Machine-learning estimates, not calculations

| compound | symmetry | case | theory | remark | result |
|---|---|---|---|---|---|
| HfZrO4 | Pc | nearest-neighbor pair of interstitial O and In at a Zr site, an ordered alloy | ML-predicted HSE06 | shallow levels aren't counted | +1/-1 charge-state transition energy above the VBM 1.21 eV |
| monoclinic HfO2 | - | Be_Hf-C_O pair | surrogate HSE06 | shallow levels aren't counted | ε(+2/0) referenced to the valence band edge 3.51 eV |
| wurtzite GaN | - | C substituting for N and a single O interstitial on neighbouring sites | surrogate HSE06 | shallow levels aren't counted | +5/+4 charge-state transition energy above the VBM 0.04 eV |
| SiC | P63mc | I migration by the vacancy mechanism, 4H, on Si's site, paired with a vacancy of Si, charge +3 | ML-estimated HSE06 | - | migration barrier 6.23 eV |